Machine-learning estimates, not calculations

Q: What does ML-r²SCAN+rVV10 give for Pnma TiSi(001) on Pm-3m RuAl(111)?
A: The work of separation per unit area is 5.12 J/m2.

Task: estimate the ML-r²SCAN+rVV10 result for a Hf₂Ge (101) [I4/mcm]/NaBr (100) [Fm3̄m] stack (remark: this method failed a lab check: work of separation).
Answer: work of separation per unit area 0.57 J/m2

Task: estimate the ML-r²SCAN+rVV10 result for a BaMg₂P₂ (0001) [P3̄m1]/TaON (100) [P2₁/c] stack.
Answer: work of separation per unit area 1.03 J/m2

Q: What does ML-r²SCAN+rVV10 give for a Ru (101̄1) [P6₃/mmc]/IrF₃ (011̄2) [R3̄c] stack (remark: this method failed a lab check: work of separation)?
A: The work of separation per unit area is 2.03 J/m2.

Q: What does ML-r²SCAN+rVV10 give for a Pd₃S (001) [Cmcm]/CuInSe₂ (101) [I4̄2d] stack (remark: this method failed a lab check: work of separation)?
A: The work of separation per unit area is 1.57 J/m2.

Q: What does ML-r²SCAN+rVV10 give for Pm-3m NiAl(110) on R-3m RbTmS2(10-14) (remark: this method failed a lab check: work of separation)?
A: The work of separation per unit area is 1 J/m2.

Q: What does ML-r²SCAN+rVV10 give for CoAl (110) on RuB₂ (210) (remark: this method has passed no lab check, and failed one on pairs that react)?
A: The interface separation energy is 3.7 J/m2.

Q: What does ML-r²SCAN+rVV10 give for a Ti₂AlC (0001) [P6₃/mmc]/Nb₂Se₉ (010) [P1̄] stack (remark: this method failed a lab check: work of separation)?
A: The work of separation per unit area is 3.63 J/m2.

Task: estimate the ML-r²SCAN+rVV10 result for a PdTe₂ (0001) [P3̄m1]/Nb₂Se (001) [C2/m] stack.
Answer: work of separation per unit area 0.79 J/m2

Q: What does ML-r²SCAN+rVV10 give for a Ti₂AlN (0001) [P6₃/mmc]/Ta₂GaC (0001) [P6₃/mmc] stack?
A: The work of separation per unit area is 5.81 J/m2.

Task: estimate the ML-r²SCAN+rVV10 result for a Mg (0001) [P6₃/mmc]/Bi₄Se₃ (0001) [R3̄m] stack.
Answer: work of separation per unit area 0.56 J/m2

Q: What does ML-r²SCAN+rVV10 give for I41/amd Mo2N(001) on Fm-3m Ca(110)?
A: The work of separation per unit area is 1.81 J/m2.